Estimates from a network trained on simulations for known or invented materials (not first-principles results)

CuY3Se5 [P1] | ML-r²SCANh | predicted electronic band gap 1.80 eV
Ge5SeS4 [Cm], (31-3) surface | ML-DFT (PBEsol) | specific surface energy 0.27 J/m²